Surrogate-model predictions for real and hypothetical materials.

We ran ML-r2SCANh on Li4Nb2AsPO12 in No. 11 and found that its static dielectric constant is 20.0.